{"compound": "Ra2(CO3)F2", "space_group": "Pbcn, orthorhombic", "method": "ML-r²SCAN + SOC", "valence-band spin-splitting coefficient α [eV Å]": 0.0000}
{"compound": "Sr3O2Br2", "space_group": "Pnma", "method": "ML-r²SCAN + SOC", "valence-band spin-splitting coefficient α [eV Å]": 0.0000}
{"compound": "Ba2MnZrO6", "space_group": "R-3, rhombohedral", "method": "ML-r²SCAN + SOC", "valence-band spin-splitting coefficient α [eV Å]": 0.0000}
{"compound": "strontium arsenide (Sr3As2)", "space_group": "R-3c, rhombohedral", "method": "ML-r²SCAN + SOC", "valence-band spin-splitting coefficient α [eV Å]": 0.0000}